# Machine-learning estimates for real and hypothetical materials

| formula | space group | method | result |
|---|---|---|---|
| Mn₆NiRh | P4₃32, #212 | ML-r2SCAN, quasi-harmonic to first order | α_V/3 at 300 K (r2SCAN) 13.2 ppm/K |
| Nb₃C₂ | Fddd, #70 | ML-DFT (r2SCAN) | average linear thermal expansivity at T = 300 K 4.6 ppm/K |
| Ba2TaMn4ZnO11 | Pnma | ML-r2SCAN, quasi-harmonic to first order | α_V/3 at 300 K (r2SCAN) 9.7 ppm/K |
| Ba₄CeS₆ | P1, #1 | ML-DFT (r2SCAN) | average linear thermal expansivity at T = 300 K 14.1 ppm/K |
| CsLaBe₂CdTe₅ | Pc, #7 | ML-r2SCAN+rVV10, quasi-harmonic to first order | α_V/3 at 300 K (r2SCAN) 14.4 ppm/K |
| BaZn₂O₃ | Cmc2₁, #36 | ML-r2SCAN, quasi-harmonic to first order | α_V/3 at 300 K (r2SCAN) 7.5 ppm/K |
| CsTmCdGeSe₆ | C2, #5 | ML-r2SCAN+rVV10, quasi-harmonic to first order | α_V/3 at 300 K (r2SCAN) 17.0 ppm/K |
| C₂H₁₀Cr₂N₂O₇ | C2/c, #15 | ML-DFT (r2SCAN) | average linear thermal expansivity at T = 300 K 20.6 ppm/K |
| La5Ge7PdRu2 | R3m | ML-DFT (r2SCAN) | average linear thermal expansivity at T = 300 K 10.9 ppm/K |
| Sc₂Fe₃Co | P4₃32, #212 | ML-r2SCAN, quasi-harmonic to first order | α_V/3 at 300 K (r2SCAN) 9.3 ppm/K |
| CoNi₂PtN | P4/mmm, #123 | ML-DFT (r2SCAN) | average linear thermal expansivity at T = 300 K 10.0 ppm/K |
| Sc2Ir5Ni2Al | P4/mbm | ML-r2SCAN, quasi-harmonic to first order | α_V/3 at 300 K (r2SCAN) 8.3 ppm/K |
| HoMnAl₂ | Cmcm, #63 | ML-r2SCAN, quasi-harmonic to first order | α_V/3 at 300 K (r2SCAN) 12.7 ppm/K |
| HfFe₂Si₂ | P321, #150 | ML-r2SCAN, quasi-harmonic to first order | α_V/3 at 300 K (r2SCAN) 8.3 ppm/K |
| Na₂Ti₆Ga₃AgO₁₈ | P3̄m1, #164 | ML-r2SCAN, quasi-harmonic to first order | α_V/3 at 300 K (r2SCAN) 8.6 ppm/K |
| PtAu2Zn2 | Cmmm | ML-DFT (r2SCAN) | average linear thermal expansivity at T = 300 K 15.9 ppm/K |
| Sc₅Ru₆Sb | Immm, #71 | ML-r2SCAN, quasi-harmonic to first order | α_V/3 at 300 K (r2SCAN) 8.5 ppm/K |
| LaBN2 | Pna21 | ML-r2SCAN+rVV10, quasi-harmonic to first order | α_V/3 at 300 K (r2SCAN) 7.1 ppm/K |
| Sr6Y2Ga4O15 | C2 | ML-r2SCAN, quasi-harmonic to first order | α_V/3 at 300 K (r2SCAN) 10.3 ppm/K |
| magnesium orthotitanate | Fd3̄m, #227 | ML-r2SCAN+U | average linear thermal expansivity at T = 300 K 7.0 ppm/K |
| La₂TiBi₂Mo | I4₁md, #109 | ML-r2SCAN, quasi-harmonic to first order | α_V/3 at 300 K (r2SCAN) 9.6 ppm/K |
| LiTaIr2 | Cm | ML-DFT (r2SCAN) | average linear thermal expansivity at T = 300 K 7.1 ppm/K |
| Mn₃Ni₉Cd₈In | Pm, #6 | ML-DFT (r2SCAN) | average linear thermal expansivity at T = 300 K 16.0 ppm/K |
| Eu₂Mn₃Si₃Ag₁₀ | P1̄, #2 | ML-r2SCAN, quasi-harmonic to first order | α_V/3 at 300 K (r2SCAN) 17.8 ppm/K |
| ZrMo₃C₄ | Cmm2, #35 | ML-r2SCAN+rVV10, quasi-harmonic to first order | α_V/3 at 300 K (r2SCAN) 5.1 ppm/K |
| LiZrSn | P4/nmm, #129 | ML-DFT (r2SCAN) | average linear thermal expansivity at T = 300 K 13.2 ppm/K |
| Nb₃B₂ | P4/mbm, #127 | ML-DFT (r2SCAN) | average linear thermal expansivity at T = 300 K 5.2 ppm/K |
| Al₂Ge | P6̄2m, #189 | ML-r2SCAN, quasi-harmonic to first order | α_V/3 at 300 K (r2SCAN) 20.9 ppm/K |
| InRhBr₆ | C2, #5 | ML-r2SCAN+rVV10, quasi-harmonic to first order | α_V/3 at 300 K (r2SCAN) 18.2 ppm/K |
| LaRu₂Ga₂C | P4/mmm, #123 | ML-r2SCAN, quasi-harmonic to first order | α_V/3 at 300 K (r2SCAN) 8.4 ppm/K |
| CaPtGa | P2₁3, #198 | ML-DFT (r2SCAN) | average linear thermal expansivity at T = 300 K 11.7 ppm/K |
| CuAl₃P₂S₂ | P4̄m2, #115 | ML-DFT (r2SCAN) | average linear thermal expansivity at T = 300 K 5.7 ppm/K |